SrHf2N3 (P-3m1), neutral Hf vacancy (VHf), hafnium chemical potential at its upper limit; ML-r2SCAN; formation energy 3.82 eV
HfSe2 (Ibam), neutral Se vacancy (VSe), selenium chemical potential at its upper limit; ML-r2SCAN+rVV10; formation energy 3.62 eV
NaSrBr3 (Cmcm), neutral Br vacancy, Br-rich; ML-r2SCAN+rVV10; formation energy 4.21 eV
Sc3TiGe3Si2 (C2), neutral Ge vacancy, Ge-rich; ML-r2SCAN; formation energy 1.47 eV
Ca3Ir (Pnma), neutral Ca vacancy (VCa), calcium chemical potential at its upper limit; ML-r2SCAN; formation energy 1.70 eV
Nb2Te3 (C2/m), neutral Te vacancy (VTe), tellurium chemical potential at its upper limit; ML-r2SCAN+rVV10; formation energy 2.55 eV
ordered Hg0.4Zn0.6Te (P3221), neutral Te vacancy (VTe), tellurium chemical potential at its upper limit; ML-r2SCAN+rVV10; formation energy 1.62 eV
PbPr2Si2S8 (Cc), neutral Si vacancy (VSi), silicon chemical potential at its upper limit; ML-r2SCAN; formation energy 4.06 eV
K2Ca2US6 (C2/m), neutral S vacancy (VS), sulfur chemical potential at its upper limit; ML-r2SCAN; formation energy 2.33 eV
Cu2MoSe4 (I-43m), neutral Cu vacancy (VCu), copper chemical potential at its upper limit; ML-r2SCAN; formation energy 1.39 eV
InAl(BO3)2 (R32), neutral O vacancy (VO), oxygen chemical potential at its upper limit; ML-r2SCAN; formation energy 6.08 eV
Sr3YTi2O9 (P-3m1), neutral O vacancy (VO), oxygen chemical potential at its upper limit; ML-r2SCAN; formation energy -0.25 eV
Ca11Ge3Sb2O9 (C2), neutral O vacancy (VO), oxygen chemical potential at its upper limit; ML-r2SCAN; formation energy 6.11 eV
Y3Ge6N11 (P4bm), neutral N vacancy (VN), nitrogen chemical potential at its upper limit; ML-r2SCAN; formation energy 1.95 eV
TiVSnC (P63mc), neutral Ti vacancy (Vac_Ti), titanium chemical potential at its upper limit; ML-r2SCAN; formation energy 3.67 eV
Ag2NiPdO4 (P2/m), neutral O vacancy (VO), oxygen chemical potential at its upper limit; ML-r2SCAN+U; formation energy 1.96 eV